compound, theory, remark, electron tunneling barrier [eV]
a-Ga0.6Y0.4O0.91N0.39/4H-SiC insulator-semiconductor interface, ML-r2SCAN with hybrid band edges, a learned potential made the glass; this method failed a lab check, -0.6
a-Zr0.7Hf0.3O2/WSe2 monolayer insulator-semiconductor interface, ML-r2SCAN with hybrid band edges, a learned potential made the glass; this method failed a lab check, 1.2